# Machine-learning estimates for known or invented materials (not first-principles results)

Crystal	Space group	Functional	Reflectivity (450 nm) [%]
Hf7ZnCu2Tc4	P4mm	ML-r²SCAN	48.7
Ta2NiH3	Pna21	ML-r²SCAN	48.6
Y3MgRhFe2Ge2	Amm2	ML-r²SCAN	48.0
PdPtBi	F-43m	ML-r²SCAN	51.5
ZnSc3Zr2N6	C2/m	ML-r²SCAN	29.7
YIn2Bi	Fm-3m	ML-r²SCAN	68.8
La3NiGa3Sn2	P-62m	ML-r²SCAN	54.5
Zr3Ga	Pm-3m	ML-r²SCAN	57.5
Y2AlCu	P21/m	ML-r²SCAN	42.4
Mn2RhNi	P4/mmm	ML-r²SCAN	52.9
La2YbAl7CoCu5	Pmn21	ML-r²SCAN	53.1
IrCu2Zn8	C2/m	ML-r²SCAN	56.6